ZnAs2(100) with a ZrS(001) overlayer / ML-r²SCAN+rVV10 (remark: this method failed a lab check) / ideal work of separation 0.54 J/m^2
ZrAl8C7 (R-3m, #166) / ML-DFT (r2SCAN) / electrical resistivity at 300 K 84 μΩ·cm
NaMg5CdInO8 (P1), at 300 K / ML-DFT (r2SCAN) / lattice thermal conductivity κ_pure of isotopically pure material 8.1 W/m·K
Bi(0001) on a Zr-terminated SrZrO3(101) substrate / ML-r²SCAN+rVV10 with HSE06 band edges / Schottky barrier height for electrons 2.61 eV
PtGeO3 (C2/c), (110) surface, from the bulk band edges / ML-r²SCAN+U / E_vac − E_VBM 6.22 eV
Hf6Ti4Nb4Zn8Ga3 (Cmcm) / ML-DFT (r2SCAN) / Drude plasma energy ħΩ_p 2.04 eV
Zr4UC2N (R-3m, #166), (01-12) surface plane / ML-DFT (r2SCAN) / work function φ 3.08 eV
HfSe2 monolayer/Mg(0001) / ML-r²SCAN+rVV10 with HSE06 band edges (remark: this method failed a lab check) / Schottky barrier height for electrons 0.19 eV
TiMgIr (P-62m, #189), (11-21) surface plane / ML-DFT (r2SCAN) / surface energy γ 1.59 J/m^2
Cs3SbI (C2/m, #12) / ML-r²SCAN+rVV10 / estimated band gap E_g 0.68 eV
Cs3Ca2Mg4Cr3Br24 (I4/mmm) / ML-hybrid DFT (HSE06) / estimated band gap E_g 2.55 eV
In0.5625Al0.125Ga0.3125P/GaAs0.375P0.625 on AlAs0.25P0.75(110) / ML-HSE06+SOC (remark: this method failed a lab check) / barrier height for electrons going from the first layer to the second layer 0.31 eV
MoSSe monolayer (S side down)/Cd(10-10) / ML-r²SCAN+rVV10 with HSE06 band edges (remark: this method failed a lab check) / Schottky barrier height for electrons 0.27 eV
double-layer TlTe / ML-r²SCAN+rVV10 (remark: this method failed a lab check) / W_sep 0.361 J/m^2
Tm2Au2Sn (P4_2/mnm, #136) / ML-DFT (r2SCAN) / intraband plasma energy at the r2SCAN level 3.26 eV
amorphous potassium tantalum oxynitride (Ta/(K+Ta) = 0.45, N/(N+O) = 0.25) / ML-r²SCAN with HSE06's shift (remark: a learned potential made the glass; this method failed a lab check) / estimated E_Tauc 3.78 eV